# Properties predicted by machine learning for materials that may not exist

We ran ML-DFT-r2SCAN on the Cu-Sn compound Cu2Sn (P4_2/mnm, no. 136) and found that its reflectance (550 nm) is 71.8 %.
When the Ca-Rh-Ga compound CaRhGa4 (Pmma, no. 51) is calculated with ML-DFT-r2SCAN, the reflectance (dip in reflectance) is 54.3 %.
We ran ML-DFT-r2SCAN on a (11-3) slab of Ac2SiO5 (P2_1/c, no. 14) and found that its filled surface states above valence top is 0.234 eV.
When the Ba-Mg-Au-Sc compound Ba2MgAu3Sc4 (P-4m2, no. 115) is calculated with ML-r²SCAN+rVV10, the elastic constant (C12) is 38 GPa.
When BaAl3ZnAgS7 (R-3m) is calculated with ML-r²SCAN + SOC, the conduction spin splitting is 0.0 meV.
When Si9H10EuN3O9 (P-1, no. 2) is calculated with ML-r²SCAN+rVV10, the elastic constant (C13) is 18 GPa.
We ran ML-DFT-r2SCAN on the In-Ga-Rh-Au compound In3Ga7Rh7Au (P-4, no. 81) and found that its interband ε2 (1 eV) is 34.7.
When Y2Te3O12 (C2/c, no. 15) is calculated with ML-DFT-r2SCAN, the volume is 13.2 Å³ per atom.